Estimates, from a fitted model

For each compound: ML-estimated formation enthalpy [eV atom⁻¹]; ML-estimated modulus of elasticity [GPa]; ML-estimated highest zone-center phonon frequency [cm⁻¹]; ML-estimated bulk modulus B [GPa]
holmium(III) selenide | -2.1, 73, 205, 60
SmTa2Fe2BO11 | -2.8, 170, 1148, 173
Li2ZnF4 | -3.0, 72, 571, 62
Ta5V7O30 | -2.6, 108, 1035, 79
Dy3FeO6 | -3.4, 178, 664, 157
CsBrF2 | -1.9, 17.8, 425, 14.5
KYb2ICl8 | -2.0, 22.3, 309, 17.8
AlTlBr4 | -1.3, 12.7, 367, 10.9